Bi5O7(NO3) (P21/c), Pb on Bi's site by ML-r2SCAN with HSE06 band edges (remark: further charges may be stable) -> (0/−1) defect level above the top of the valence band 1.08 eV
tetragonal Zn3BeS4 (No. 121), Li(Be) center by ML-r2SCAN with HSE06 band edges (remark: further charges may be stable) -> (0/−1) defect level above the top of the valence band 0.33 eV